Machine-learning estimates, not calculations

Calculations on the Mg_Si-W_C pair in 3C-SiC with ML-HSE06 (remark: shallow levels aren't counted) yield a transition level below conduction band (+1/0) of 1.84 eV.
With estimated HSE06, we obtain for one Br atom in place of a host O atom as a nearest neighbour of a single La atom replacing Hf in HfO2 (Pca21) a fixed-charge binding energy for Br_O(+1) + La_Hf(-1) → Br_O–La_Hf(0) of 0.5 eV.
With ML-predicted HSE06, we obtain for Ti on Ga's site next to Y on Ga's site in wurtzite GaN a pair binding energy for a Fermi level at mid-gap of 0.17 eV.
With ML-HSE06, we obtain for the 1NN complex of an interstitial F atom with S on the O sublattice in anatase TiO2 (remark: shallow levels aren't counted) a ε(+7/+5) referenced to the valence band edge of 1.19 eV.
With ML-r2SCAN, we obtain for Se hopping via vacancies in BN (P63/mmc) (hexagonal, on N's site, paired with a vacancy of N, charge 0) a long-range migration barrier of 5.98 eV.
With surrogate HSE06, we obtain for the first-neighbour pair formed by the Bi_Ge substitutional defect and N at an interstitial site in diamond-cubic Ge a binding energy (positive if they attract) (Bi_Ge(+1) + N_i(-1) → Bi_Ge–N_i(0)) of 0.75 eV.
With ML-estimated HSE06, we obtain for Ta on Y's site next to Ta on Y's site in cubic Y2O3 (Ia-3) a defect-pair binding energy for Ta_Y(+1) + Ta_Y(+1) → Ta_Y–Ta_Y(+2) of 0.32 eV.
Calculations on a nearest-neighbor pair of P in place of one Ga atom and a C_As substitution in zinc-blende GaAs (F-43m) with estimated HSE06 (remark: shallow levels aren't counted) yield a E(+1/0) − E_VBM of 1.1 eV.
Calculations on an extra K atom between lattice sites immediately neighbouring substitutional Fe on the Cu site in cuprite Cu2O with estimated HSE06 yield a binding energy for Fe_Cu(0) + K_i(+1) → Fe_Cu–K_i(+1) of 0.13 eV.
Calculations on a single Te atom replacing Si paired with an extra Li atom between lattice sites at nearest-neighbour distance in diamond cubic Si (Fd-3m) with surrogate HSE06 (remark: shallow levels aren't counted) yield a transition level for +2/+1 relative to the VBM of 0.34 eV.
Calculations on the +2 state of Ba interstitial in MgO (Fm-3m) (rock-salt) with surrogate r2SCAN yield a rate-limiting migration barrier of 2.46 eV.
Calculations on the Ni_i defect adjacent to Ca at a site normally held by Zr in monoclinic ZrO2 (P21/c) with ML-estimated HSE06 yield a defect-pair binding energy for Ca_Zr(-2) + Ni_i(+2) → Ca_Zr–Ni_i(0) of 1.32 eV.
Calculations on Al on Mo's site next to F on S's site in bulk 2H-MoS2 with surrogate HSE06 yield a binding energy of the -1 complex of 1.83 eV.
With ML-estimated HSE06, we obtain for the first-neighbour pair formed by the Fe_Ge substitutional defect and Br occupying one O site in rutile GeO2 a pair binding energy (Br_O(+1) + Fe_Ge(0) → Br_O–Fe_Ge(+1)) of 0.59 eV.
With estimated HSE06, we obtain for a S_O substitution next to a Sc_Zn substitution in wurtzite ZnO (P63mc) a fixed-charge binding energy (q = +1) of -0.22 eV.
With ML-HSE06, we obtain for a complex of the C_O substitutional defect and Ag at a site normally held by In at nearest-neighbour separation in bixbyite In2O3 (Ia-3) a neutral complex dissociation energy of 5.68 eV.
Calculations on the interstitial Cu atom carrying total charge +2 in SnO (P4/nmm) (tetragonal) with ML-predicted r2SCAN yield an energy barrier for diffusion (excluding formation) of 0.54 eV.
With ML-predicted HSE06, we obtain for an extra, interstitial Fe atom beside Hf at a Si site in α-quartz SiO2 a fixed-charge binding energy (q = -1) of 0.86 eV.
Calculations on the Mo interstitial in charge state +3 in CaF2 (Fm-3m) (fluorite-type) with ML-estimated r2SCAN yield a diffusion barrier of 2.73 eV.
With ML-predicted HSE06, we obtain for an extra, interstitial C atom next to interstitial H in cubic Sc2O3 a reaction energy gain for C_i(0) + H_i(+1) → C_i–H_i(+1) of 0.96 eV.
With ML-r2SCAN, we obtain for diffusing S interstitials in the -2 charge state in LaAlO3 (rhombohedral) a migration barrier of 1.32 eV.
Calculations on the C-on-La substitution in the first coordination shell of one F atom in place of a host O atom in hexagonal La2O3 with ML-predicted HSE06 (remark: shallow levels aren't counted) yield a +2/-2 charge-state transition energy above the VBM of 3.91 eV.
With ML-predicted HSE06, we obtain for Cl on the S sublattice next to the Mn_i defect in bulk 2H-WS2 a binding energy of the pair in charge state +1 of 0.34 eV.
Calculations on a single Si atom replacing Ga in the first coordination shell of Ca on the Ga sublattice in β-Ga2O3 with estimated HSE06 yield a Fermi-level-dependent binding energy at the host's own trapped hole's level of 0.12 eV.
Calculations on a nearest-neighbor pair of substitutional Ta on the Hf sublattice and a Hf_O substitution in HfZrO4 (Pc) (an ordered alloy) with ML-HSE06 yield a stabilization energy of the pair in Hf_O(-2) + Ta_Hf(0) → Hf_O–Ta_Hf(-2) of 1.82 eV.
Calculations on Be_i with charge +2 in AlAs (zinc-blende) with surrogate r2SCAN yield a migration energy of 0.53 eV.
With ML-HSE06, we obtain for a nearest-neighbor pair of an extra, interstitial nitrogen atom and sodium at an aluminum site in theta-Al2O3 (C2/m) a Fermi-level-dependent binding energy at mid-gap of 0.7 eV.
Calculations on the nearest-neighbour pair of Zr at a site normally held by Si and As on the Si sublattice in HfSiO4 (I41/amd) with surrogate HSE06 yield a binding energy with pair and constituents neutral of 0.18 eV.
With ML-estimated HSE06, we obtain for interstitial Na beside Ca on the Al site in wurtzite AlN (P63mc) a pair binding energy at total charge +1 of 0.41 eV.
With ML-estimated HSE06, we obtain for one N atom in place of a host O atom and substitutional Mg on the Sn site side by side in rutile SnO2 a binding energy (positive if they attract) (Mg_Sn(0) + N_O(+2) → Mg_Sn–N_O(+2)) of 3.76 eV.
With estimated HSE06, we obtain for Mg at a site normally held by Si and Sn substituting for Si on neighbouring sites in zinc-blende SiGe (F-43m) (an ordered alloy) a binding energy (attraction positive) for Mg_Si(-1) + Sn_Si(0) → Mg_Si–Sn_Si(-1) of 0.05 eV.
With ML-HSE06, we obtain for the 1NN complex of the Sr_In substitutional defect with a vacant In site in zinc-blende InP a fixed-charge binding energy (q = 0) of 1.38 eV.